Surrogate-model predictions for known or invented materials.

CsBaVSe4 (P2_1/m) was studied in ML-r2SCAN+rVV10, where its conduction-band effective mass equals 2.17 mₑ. Within ML-r2SCAN+U, Tl4FeSbO6 (C2) is found to have a conduction-band effective mass of 0.79 mₑ.